{"formula": "Ac1 F1 O1", "sg": "P2_1/c, #14", "xc": "ML-r2SCAN+rVV10", "rigidity modulus [GPa]": 35.3}
{"formula": "Ag2 Ca2 Zn15", "sg": "R-3m, #166", "xc": "ML-r2SCAN", "rigidity modulus [GPa]": 41.8}